Estimates from a network trained on simulations for real and hypothetical materials (not simulated directly).

| crystal | functional | remark | result |
|---|---|---|---|
| GaAs0.625P0.125Sb0.25/In0.75Ga0.25As heterostructure, (001) orientation, at the in-plane lattice constant of GaP0.5625Sb0.4375 | ML-HSE06+SOC | this method failed a lab check | VBM of GaAs0.625P0.125Sb0.25 relative to In0.75Ga0.25As 0.04 eV |
| In0.5625Al0.4375P/AlAs0.6875P0.3125 heterostructure, (001) orientation, at the in-plane lattice constant of GaAs | ML-HSE06+SOC | this method failed a lab check | VBM of In0.5625Al0.4375P relative to AlAs0.6875P0.3125 -0.05 eV |
| Al0.5625Ga0.4375N/In0.125Al0.625Ga0.25N on ZnO(0001) | ML-HSE06+SOC | this method failed a lab check | VBM of Al0.5625Ga0.4375N relative to In0.125Al0.625Ga0.25N 0.00 eV |
| In0.8125Al0.1875As0.625P0.375/In0.375Al0.625As heterostructure, (001) orientation, at the in-plane lattice constant of GaAs | ML-HSE06+SOC | this method failed a lab check | VBM of In0.8125Al0.1875As0.625P0.375 relative to In0.375Al0.625As 0.15 eV |
| In0.25Ga0.75As/In0.1875Al0.8125As on Si0.75Ge0.25(110) | ML-HSE06+SOC | this method failed a lab check | VBM of In0.25Ga0.75As relative to In0.1875Al0.8125As 0.50 eV |
| In0.4375Ga0.5625Sb/In0.1875Ga0.8125Sb heterostructure, (001) orientation, at the in-plane lattice constant of InP | ML-HSE06+SOC | this method failed a lab check | VBM of In0.4375Ga0.5625Sb relative to In0.1875Ga0.8125Sb 0.08 eV |
| In0.8125Ga0.1875P/Cd0.0625Mg0.9375S heterostructure, (001) orientation, at the in-plane lattice constant of Hg0.5Cd0.5S | ML-HSE06+SOC | this method failed a lab check | VBM of In0.8125Ga0.1875P relative to Cd0.0625Mg0.9375S 1.72 eV |
| GaAs0.875Sb0.125/In0.1875Ga0.8125As0.625Sb0.375 heterostructure, (001) orientation, at the in-plane lattice constant of GaSb | ML-HSE06+SOC | this method failed a lab check | VBM of GaAs0.875Sb0.125 relative to In0.1875Ga0.8125As0.625Sb0.375 -0.01 eV |